Rough figures, taken from calculations and perturbed at random

## monoclinic HfO2, In atom occupying a Hf lattice site neighboring a Ta atom occupying a Hf lattice site (In(Hf)–Ta(Hf))
approximate HSE06 hybrid DFT results
pair binding energy (positive if bound) for (In(Hf)–Ta(Hf)) (q = 0) formed from In(Hf) (q = -1) + Ta(Hf) (q = +1): 0.46 eV